# Neural-network predictions for possibly hypothetical materials (not first-principles results)

amorphous Si86Ta7Al7 oxide
functional: an ML model of a learned potential
density: 2.54 g/cm³

amorphous Pt43La30Sc27 oxynitride with 31% N
functional: an ML model of a learned potential
density: 5.57 g/cm³